Surrogate-model predictions (not simulated directly)

crystal	theory	electron barrier [eV]
TiN(001) on Si3N4(10−10) (β-silicon nitride structure)	ML-r2SCAN+rVV10 with HSE06 band edges	3.22
interface between V(110) and diamond-structured C(110)	ML-r2SCAN+rVV10 with HSE06 band edges	4.02
interface between TiAl(101) and LiTaO3(11−20)	ML-r2SCAN+rVV10 with HSE06 band edges	0.94
interface between Os(0001) and HfGeO4(112)	ML-r2SCAN+rVV10 with HSE06 band edges	2.92